Surrogate-model predictions

{"formula": "P63/mmc Zr(0001) on I-42d CuPN2(100)", "xc": "surrogate r2SCAN+rVV10", "remark": "this method failed a lab check: work of separation", "work of separation [J/m²]": 4.28}
{"formula": "Fm-3m Ir(110) on F-43m GaP(111)A", "xc": "surrogate r2SCAN+rVV10", "remark": "this method failed a lab check: work of separation", "work of separation [J/m²]": 3.34}